Please note that all values here are machine-learned estimates of the indicated method's results, not actual calculations or measurements. Some random noise has been added.

At the estimated r²SCAN+rVV10 level, the work of separation (relaxed, with the impurity staying on whichever surface gives the lower energy) for the W(110)/TiC(110) (rock salt type) junction incorporating H at a dose of 1.4e15 cm^-2 (remark: this method has passed no lab check, and failed one on pairs that react) is 2.7 J/m^2.
With the estimated HSE06 functional, the complex binding energy (neutral defects, positive if bound) for the (Y_In + Ti_i) complex in indium phosphide works out to 0.6 eV.
The estimated r2SCAN value of the impurity-modified work of separation for Bi(0001) in contact with Nb2O5(111) (B-type pentoxide type) across an interface containing an amount of H equivalent to 1/3 ML (remark: not checked against measurements) is 0.06 J/m^2.
The binding energy E_b for neutral pair from neutral constituents (energy cost of separating the pair) for H on Ge's site next to Mg on Si's site in zinc-blende SiGe (F-43m, an ordered alloy), according to estimated HSE06, is about 2.33 eV.
